Ga4HgSb4Te (space group R3m), missing Hg atom by ML-r2SCAN+rVV10 with HSE06 band edges (remark: further charges may be stable) => (−1/0) acceptor level above the valence band 0.00 eV
ordered Mg0.125Zn0.875O (space group P3m1), C substitutional on O by ML-HSE06 (remark: further charges may be stable) => (−1/0) acceptor level above the valence band 2.33 eV
CaMoO4 (calcium molybdenum oxide) (space group I41/a), N substitutional on O by ML-r2SCAN with HSE06 band edges (remark: further charges may be stable) => (−1/0) acceptor level above the valence band 2.24 eV
Na3Sb2AsF18 (space group Cc), Na vacancy by ML-HSE06 (remark: further charges may be stable) => (−1/0) acceptor level above the valence band 1.48 eV
PdO2 (palladium(IV) oxide) (space group Pnnm), N substitutional on O by ML-HSE06 (remark: further charges may be stable) => (−1/0) acceptor level above the valence band 1.51 eV
Si (elemental silicon) (space group Fd-3m), substitutional Zn by ML-HSE06 (remark: further charges may be stable) => (−1/0) acceptor level above the valence band 0.25 eV
CsAuF4 (cesium tetrafluoroaurate(III)) (space group C2/c), missing F atom by ML-r2SCAN with HSE06 band edges (remark: further charges may be stable) => (−1/0) acceptor level above the valence band 3.85 eV
ordered LiAlSe0.5S1.5 (space group C2), missing S atom by ML-HSE06 (remark: further charges may be stable) => (−1/0) acceptor level above the valence band 4.05 eV
ZnSe2O5 (zinc diselenite) (space group Pbcn), C substitutional on O by ML-DD-RSH-CAM (remark: further charges may be stable) => (−1/0) acceptor level above the valence band 3.40 eV
SnO2 (stannic oxide) (space group P42/mnm), B substitutional on Sn by ML-HSE06 (remark: further charges may be stable) => (−1/0) acceptor level above the valence band 1.07 eV
InSr6SbP4 (space group P-1), Mg substitutional on In by ML-HSE06 (remark: further charges may be stable) => (−1/0) acceptor level above the valence band 0.22 eV
TaLaBa2O6 (space group P21/c), Ru substitutional on Ta by ML-HSE06 (remark: further charges may be stable) => (−1/0) acceptor level above the valence band 1.80 eV
AgInTeS (space group I212121), In on S's site by ML-HSE06 (remark: further charges may be stable) => (−1/0) acceptor level above the valence band 1.05 eV
Sr2(NO3)(OH)3 (space group P-62m), F on O's site by ML-r2SCAN with HSE06 band edges (remark: further charges may be stable) => (−1/0) acceptor level above the valence band 2.48 eV
WV3S6 (space group P6322), F substitutional on S by ML-HSE06 (remark: further charges may be stable) => (−1/0) acceptor level above the valence band 1.08 eV
Ca4As2O (space group I-42d), Si substitutional on Ca by ML-HSE06 (remark: further charges may be stable) => (−1/0) acceptor level above the valence band 1.67 eV